Surrogate-model predictions

* tetragonal strontium titanate, defect pair of H in an interstitial position and Li on the Ti site: surrogate HSE06 (remark: shallow levels aren't counted) transition level below conduction band (0/-2) 2.35 eV
* orthorhombic hafnium oxide (HfO$_2$) (Pca2$_1$, No. 29), defect pair of the Hf vacancy and N on the O site: estimated HSE06 (remark: shallow levels aren't counted) transition level below conduction band (-3/-5) 3 eV
* monoclinic zirconia, defect pair of N in an interstitial position and N on the O site: ML-estimated HSE06 (remark: shallow levels aren't counted) transition level below conduction band (-2/-3) 1.29 eV
* cubic diamond (carbon), defect pair of K in an interstitial position and substitutional S: ML-HSE06 (remark: shallow levels aren't counted) transition level below conduction band (0/-1) 0.44 eV
* beta-silicon nitride, defect pair of Zr on the Si site and B on the Si site: ML-predicted HSE06 (remark: shallow levels aren't counted) transition level below conduction band (-2/-3) 0.19 eV
* zinc blende ZnSe (F$\bar{4}$3m, No. 216), defect pair of In on the Zn site and Ge on the Zn site: surrogate HSE06 (remark: shallow levels aren't counted) transition level below conduction band (+3/+1) 1.38 eV
* 2H-aluminum nitride, defect pair of a N interstitial and Sr on the Al site: estimated HSE06 (remark: shallow levels aren't counted) transition level below conduction band (+1/0) 4.27 eV
* HfZrO4 (Pc), Mn on Hf's site next to P on Zr's site, an ordered alloy: ML-predicted HSE06 (remark: shallow levels aren't counted) transition level below conduction band (+2/+1) 4.51 eV
* zinc blende indium phosphide, defect pair of C in an interstitial position and K on the In site: ML-estimated HSE06 (remark: shallow levels aren't counted) transition level below conduction band (0/-1) 0.29 eV
* wurtzite BeO (P63mc), F on O's site next to K on Be's site: ML-predicted HSE06 (remark: shallow levels aren't counted) transition level below conduction band (+2/+1) 8.92 eV
* diamond cubic silicon, defect pair of Li in an interstitial position and substitutional Mg: surrogate HSE06 (remark: shallow levels aren't counted) transition level below conduction band (+1/0) 1.02 eV
* quartz (silica) (P3$_2$21, No. 154), defect pair of N in an interstitial position and Al on the Si site: ML-estimated HSE06 (remark: shallow levels aren't counted) transition level below conduction band (0/-1) 3.58 eV
* 2H-WSe2 (P63/mmc), P on Se's site next to P on Se's site: surrogate HSE06 (remark: shallow levels aren't counted) transition level below conduction band (-1/-2) 0.92 eV
* cubic boron arsenide, defect pair of Fe on the B site and Fe on the B site: ML-predicted HSE06 (remark: shallow levels aren't counted) transition level below conduction band (+2/0) 1.53 eV
* A-lanthanum oxide, defect pair of Fe in an interstitial position and F on the O site: estimated HSE06 (remark: shallow levels aren't counted) transition level below conduction band (+3/+2) 3 eV
* bixbyite yttrium oxide, defect pair of Ni in an interstitial position and F on the O site: surrogate HSE06 (remark: shallow levels aren't counted) transition level below conduction band (+1/-1) 0.83 eV